Machine-learning estimates, not calculations

## Si3N4(10-10) [P31c] grown on Pr2O3(110) [Ia-3]
surrogate r2SCAN+rVV10 results
work of separation: 2.46 J/m²